Machine-learning estimates, not calculations

* β-Si3N4 (space group P63/m), Cd–Li defect pair (Cd(Si)–Li(Si)): surrogate HSE06 (remark: shallow levels aren't counted) (+1/0) donor level above the valence band 0.36 eV
* 4H-SiC (space group P63mc), Sb–H defect pair (Sb(C)–H(i)): ML-predicted HSE06 (remark: shallow levels aren't counted) (+2/0) transition level above the valence band 1.29 eV